Rough figures, taken from calculations and perturbed at random

{"compound": "orthorhombic Si2N2O", "system": "vacancy of Si next to interstitial H", "method": "approximate HSE06", "remark": "the host may rearrange around v_Si–H_i(-1)", "-1/-2 level below the conduction band minimum [eV]": 3.93}
{"compound": "HfZrO4", "space_group": "Pc", "system": "La on Zr's site next to W on Hf's site, an ordered alloy", "method": "approximate HSE06", "remark": "some electrons of La_Zr–W_Hf(-4) may be the host's own", "transition level below conduction band (-3/-4) [eV]": 0.4}
{"compound": "baddeleyite-type HfO2", "system": "nearest-neighbour configuration of Mg on the Hf sublattice and the Cu_i defect", "method": "approximate HSE06", "-1/-3 transition level relative to the CBM (downward) [eV]": 0.12}
{"compound": "bixbyite In2O3", "system": "complex of a single F interstitial and one F atom in an interstitial position at nearest-neighbour separation", "method": "approximate HSE06", "remark": "F_i–F_i can rearrange into a lower defect", "CBM-referenced depth of ε(-1/-2) [eV]": 1.56}
{"compound": "α-quartz SiO2", "space_group": "P3221", "system": "first-neighbour pair formed by substitutional N on the O site and Mg substituting for Si", "method": "approximate HSE06", "remark": "Mg_Si–N_O can rearrange into a lower defect", "depth of the +1/0 level below the CBM [eV]": 5.09}
{"compound": "hexagonal GaN", "system": "single Li atom replacing Ga paired with B substituting for Ga at nearest-neighbour distance", "method": "approximate HSE06", "remark": "the host may rearrange around B_Ga–Li_Ga(+2); the host may rearrange around B_Ga–Li_Ga(+1)", "CBM-referenced depth of ε(+2/+1) [eV]": 3.09}
{"compound": "zinc-blende GaAs", "space_group": "F-43m", "system": "vacancy on the As sublattice and a single Zn atom replacing Ga side by side", "method": "approximate HSE06", "remark": "the host may rearrange around Zn_Ga–v_As(-2)", "0/-2 level below the conduction band minimum [eV]": 0.29}
{"compound": "HfSiO4", "space_group": "I41/amd", "system": "nearest-neighbor pair of Si on the Hf site and La on the Hf site", "method": "approximate HSE06", "0/-1 thermodynamic level below the CBM [eV]": 6.62}